Crystal	Space group	System	Theory	Remark	Result
Ge/In0.0625Ga0.9375P on GaAs(110)	-	-	ML-HSE06 + SOC	this method failed a lab check	hole barrier from the first layer into the second 0.90 eV
K2MnO3	Cmcm	(100) surface, from the bulk band edges	ML-r²SCAN+U	-	ionization energy 2.95 eV
La2Cu4Pt3Sn	P-4m2	-	ML-r2SCAN meta-GGA	-	bulk modulus 122 GPa
Pm-3m LuMg(100) on P2/c LuTaO4(11-1)	-	-	ML-r²SCAN+rVV10	this method failed a lab check	work of separation 1.97 J/m²
SnSe	R3m	-	ML-r²SCAN+rVV10	-	hole mass 0.164 m_e
BaWO4	I41/a	(001) surface	an ML model of the study of adsorption in HSE06 (starting from r²SCAN+rVV10's structures)	-	adsorption energy of O by HSE06 3.38 eV
SnPb3Se3S	P-3m1	(10-13) surface	ML-r2SCAN meta-GGA	-	work function 4.06 eV
AgScSe2	P-3m1	v_Ag	ML-r²SCAN with HSE06 band edges	further charges may be stable	transition level above valence band (0/-1) 0.00 eV
In3AgSnS7	P63	-	ML-r2SCAN meta-GGA	-	predicted band gap 1.31 eV
MgS0.3125Te0.6875/In0.1875Al0.8125As0.25Sb0.75 on Hg0.625Mg0.375Se(110)	-	-	ML-HSE06 + SOC	this method failed a lab check	hole barrier from the first layer into the second -1.27 eV
ordered TiGe0.125Si0.875	Pm	-	ML-r2SCAN meta-GGA	-	bulk modulus 152 GPa
HoNi4Zn8	I4/mmm	-	ML-r2SCAN meta-GGA	-	shear modulus 51 GPa
Mo5O2S8	Cmcm	-	ML-r2SCAN meta-GGA	-	hole mass 1.52 m_e
ZrAl2Ge	Cmcm	(001) surface	ML-RPBE	-	adsorption energy of N by RPBE -0.83 eV
Na2Li4Cr3O12	Fddd	-	ML-r²SCAN+U	-	shear modulus 26.1 GPa
LaZrRu	P4/nmm	-	ML-r²SCAN+D4, from the Fermi surface	-	mean plasma frequency 4.18 eV
Pt(O) alloy at 600 K	-	-	ML-r2SCAN meta-GGA	-	free energy of segregation to grain boundaries -0.52 eV
amorphous Sb23In3Te74	-	-	ML-r²SCAN with HSE06's shift	a learned potential made the glass; this method failed a lab check	predicted Tauc gap 0.55 eV
Ti2Rh6B	Fm-3m	(110) surface	ML-r2SCAN meta-GGA	-	work function 4.32 eV
a-Ge29.1Ga5.1O65.8	-	-	ML-r²SCAN+rVV10	a learned potential made the glass	Young's modulus 45.9 GPa
Mg5Ag4In	P4/mmm	(110) surface	ML-r2SCAN meta-GGA	-	work function 4.03 eV
BaLaAg4	Pmmm	-	ML-r2SCAN meta-GGA	-	plasma frequency 3.98 eV
NiMg6C4	Cmcm	-	ML-r2SCAN meta-GGA	-	plasma frequency 3.04 eV
Cs2Pt3S4	Fmmm	-	ML-HSE06, on the structure from r²SCAN+rVV10	-	electronic permittivity in HSE06 5.56
BaHfSe3	P63cm	temperature: 300	ML-r2SCAN meta-GGA	-	mean lattice thermal conductivity with one isotope of each element at 300 K by the Boltzmann equation in r2SCAN 1.07 W/(m K)
YReCo	Imma	-	ML-r2SCAN meta-GGA	-	bulk modulus 150 GPa
interface of CdTe with Al0.5625Ga0.4375As0.4375Sb0.5625 on a (001) GaSb substrate	-	-	ML-HSE06 + SOC	this method failed a lab check	electron barrier from the first layer into the second 0.14 eV
Mo2C (010) [Pbcn] contact on NaCl (100) [Fm-3m], coincidence cell 2	-	-	ML-r²SCAN+rVV10 with HSE06 band edges	this method failed a lab check	electron barrier 1.73 eV
Cs5La2IrS5	Fddd	-	ML-HSE06 hybrid DFT	-	predicted band gap 1.28 eV
Ba3P2O6	I4/mmm	(103) surface, from the bulk band edges	ML-r2SCAN meta-GGA	-	ionization energy 2.94 eV
YNi2 (110) [Fd-3m] contact on MoO3 (100) [Pnma]	-	-	ML-r²SCAN+rVV10 with HSE06 band edges	this method failed a lab check	electron barrier 0.14 eV
TlCu5V3O13	P-1	-	ML-r2SCAN meta-GGA	-	electronic permittivity 5.39